{"compound": "In0.3125Ga0.6875As0.75P0.25–In0.6875Ga0.3125P0.8125Sb0.1875 heterointerface on a (001) GaAs substrate", "method": "ML-HSE06+SOC", "estimated first layer's gap [eV]": 1.16}
{"compound": "In0.5625Al0.4375As0.9375P0.0625/In0.9375Ga0.0625As0.875P0.125 on In0.4375Ga0.5625As(110)", "method": "ML-HSE06+SOC", "estimated first layer's gap [eV]": 1.37}
{"compound": "Cd0.625Zn0.375Se–Cd0.5625Hg0.4375Se heterointerface on a (001) InP substrate", "method": "ML-HSE06+SOC", "estimated first layer's gap [eV]": 1.62}
{"compound": "In0.9375Ga0.0625P/Cd0.0625Mg0.9375Se on InP(001)", "method": "ML-HSE06+SOC", "estimated first layer's gap [eV]": 1.39}
{"compound": "Ge/In0.4375Ga0.5625P on GaAs(001)", "method": "ML-HSE06+SOC", "estimated first layer's gap [eV]": 0.73}
{"compound": "In0.875Ga0.125As0.125P0.875–Ga0.5625In0.4375As heterointerface on a (001) In0.215Ga0.785As substrate", "method": "ML-HSE06+SOC", "estimated first layer's gap [eV]": 1.32}
{"compound": "Ge0.875Si0.125–GaP heterointerface on a (001) Si substrate", "method": "ML-HSE06+SOC", "estimated first layer's gap [eV]": 0.57}
{"compound": "Al0.4375In0.5625P–GaP0.6875As0.3125 heterointerface on a (001) In0.5625Al0.4375P substrate", "method": "ML-HSE06+SOC", "estimated first layer's gap [eV]": 2.22}